Estimated by a model fitted to DFT

{"compound": "CuZn (110) bonded to LaInO3 (010)", "method": "ML-r²SCAN+rVV10", "remark": "this method failed a lab check: a work of adhesion's change between two substrates", "W_sep [J/m²]": 2}
{"compound": "cubic SrTl (110)/cubic NaCl (100)", "method": "ML-r²SCAN+rVV10", "remark": "this method failed a lab check: work of separation", "W_sep [J/m²]": 0.4}
{"compound": "orthorhombic TlAgTe (001)/rhombohedral AlF3 (0001)", "method": "ML-r²SCAN+rVV10", "W_sep [J/m²]": 0.7}
{"compound": "Im-3m K(111) on Pm-3m TiRu(111)", "method": "ML-r²SCAN+rVV10", "W_sep [J/m²]": 1.3}